Q: What does ML-r2SCAN+rVV10 give for P21/m MoTe2(001) on I-42m Cu2ZnGeS4(001) (remark: this method failed a lab check)?
A: The work of separation (WoS) is 0.47 J/m².

Q: What does ML-r2SCAN meta-GGA give for the (1 0 2) surface of Na$_{2}$Li$_{3}$AgCl$_{6}$ (I$\bar{4}$2d) (from the bulk band edges)?
A: The VBM depth below vacuum is 6.19 eV.

Task: estimate the ML model of the study of adsorption in HSE06 (starting from r2SCAN's structures) result for the (0001) surface of HfSnO3 (R-3).
Answer: adsorption energy E$_{ads}$ of H at the HSE06 level 1.44 eV

Task: estimate the ML-r2SCAN+rVV10 with HSE06 band edges result for Cd(0001) on CaMoO4(001) (scheelite structure).
Answer: n-type Schottky barrier 0.47 eV

Q: What does ML-r2SCAN+rVV10 give for KBa2GaSe4 (P21/m)?
A: The modulus of rigidity (G) is 14.2 GPa.

Task: estimate the ML-r2SCAN+rVV10 result for cubic cesium fluoride (100)/hexagonal copper scandium oxide (11$\bar{2}$2) (remark: this method failed a lab check).
Answer: work of separation (WoS) 0.92 J/m²

Q: What does ML-r2SCAN meta-GGA give for Si$_{3}$Mo$_{16}$WC$_{2}$ (Cm)?
A: The formation energy from the elements is -0.15 eV/atom.

Q: What does ML-HSE06+SOC give for In0.0625Al0.9375N/In0.1875Al0.8125N on Mg0.125Zn0.875O(10−10) (remark: this method failed a lab check)?
A: The barrier height for electrons going from In$_{0.0625}$Al$_{0.9375}$N to In$_{0.1875}$Al$_{0.8125}$N is -0.55 eV.

Task: estimate the ML-r2SCAN meta-GGA result for Ru$_{2}$Al$_{2}$Ga (P$\bar{6}$2m).
Answer: K$_{0}$ 180 GPa

Q: What does ML-r2SCAN meta-GGA give for the (0001) surface of HfIn$_{2}$ (P6$_{2}$22)?
A: The surface formation energy is 1.11 J/m².

Task: estimate the ML-r2SCAN+rVV10 result for AgAl$_{2}$Te$_{3}$I (Cm).
Answer: electron effective mass 0.31 m_0

Task: estimate the ML-r2SCAN+rVV10 with HSE06 band edges result for a cubic gallium arsenide (110)/wurtzite-derived Zn$_{2}$PN$_{3}$ (100) junction.
Answer: barrier height for holes going from GaAs to Zn$_{2}$PN$_{3}$ 1.39 eV

Task: estimate the ML-r2SCAN+rVV10 result for amorphous La62Fe38 oxide (remark: a learned potential made the glass).
Answer: elastic modulus (E) 80 GPa

Q: What does ML-r2SCAN meta-GGA give for AgTeO$_{4}$ (Fdd2) (for T = 300 K)?
A: The lattice contribution to thermal conductivity in the isotopically pure limit is 7.5 W/mK.

Task: estimate the ML-r2SCAN+rVV10 result for KRbSiSe$_{3}$ (P$\bar{1}$).
Answer: hole effective mass m$_{h}$* 2.67 m_0

Task: estimate the ML-r2SCAN with HSE06's shift result for glassy Al$_{0.51}$Y$_{0.49}$O$_{1.5}$ (remark: a learned potential made the glass; this method failed a lab check).
Answer: estimated Tauc optical gap 5.66 eV

Task: estimate the ML-r2SCAN meta-GGA result for Ag$_{11}$Sb$_{3}$ (Amm2).
Answer: estimated band gap 0.00 eV

Q: What does an ML model of a dielectric-dependent hybrid+SOC give for the strontium zirconate/Ba$_{0.5}$Sr$_{0.5}$TiO$_{3}$ heterojunction on KNbO$_{3}$(001) (remark: this method failed a lab check)?
A: The barrier height for holes going from SrZrO$_{3}$ to Ba$_{0.5}$Sr$_{0.5}$TiO$_{3}$ is -0.84 eV.

Q: What does ML-r2SCAN+rVV10 give for body-centered cubic lithium (100)/hexagonal zinc oxide (11$\bar{2}$0) (remark: this method failed a lab check)?
A: The work of separation (WoS) is 2.22 J/m².

Task: estimate the ML-HSE06 hybrid DFT result for Pt$_{2}$PdAlSb$_{2}$ (Pna2$_{1}$).
Answer: formation energy from the elements -0.69 eV/atom

Q: What does ML-HSE06 hybrid DFT give for the (110) surface of FeLaO3 (Pm-3m) (from the bulk band edges)?
A: The VBM depth below vacuum is 6.62 eV.

Q: What does ML-r2SCAN meta-GGA give for Ba$_{3}$YRuO$_{6}$ (P2$_{1}$2$_{1}$2) (remark: without LO-TO splitting)?
A: The highest phonon wavenumber at q = 0 (without LO–TO splitting) is 604 cm⁻¹.

Q: What does ML-r2SCAN+rVV10 give for the vanadium disulfide–single-layer hafnium diselenide interface?
A: The energy per unit area to separate the interface into unrelaxed slabs is 0.27 J/m².

Q: What does an ML model of a dielectric-dependent hybrid+SOC give for the β-In$_{0.5}$Ga$_{1.5}$O$_{3}$/β-Al$_{0.5}$Ga$_{1.5}$O$_{3}$ heterojunction on β-Ga$_{2}$O$_{3}$(010) (remark: this method failed a lab check)?
A: The barrier height for holes going from β-In$_{0.5}$Ga$_{1.5}$O$_{3}$ to β-Al$_{0.5}$Ga$_{1.5}$O$_{3}$ is -0.02 eV.